None of the values below was calculated or measured; each is a machine-learned estimate of what the named method would yield. Some random noise has been added.

The ML-r2SCAN+rVV10 work of separation (relaxed separated slabs minus the joined interface, per unit area, with the impurity on its preferred side) for the Al3Sc(111)-on-rock salt-type TaN(001) interface carrying 2/3 ML of B (remark: this method has passed no lab check, and failed one on pairs that react) is about 2.62 J/m².
The entry for In(101) deposited over 5.5e14 N atoms per square centimetre on X1 oxyorthosilicate-type La2SiO5(-101) (remark: this method failed a lab check: a work of adhesion's change between two substrates) records the ML-r2SCAN+rVV10 film-substrate work of separation (including relaxation, with the impurity remaining on the surface where it is more stable) as 0.70 J/m².
With ML-HSE06, the neutral-pair binding energy for the first-neighbour pair formed by Te occupying one O site and a single O vacancy in quartz-type GeO2 is 0.4 eV.
Method: ML-HSE06; property: binding energy (neutral pair relative to its separate neutral parts, positive if bound); structure: the Re_Ge substitutional defect immediately neighbouring one Au atom in place of a host Ge atom in germanium; value: 0.4 eV.
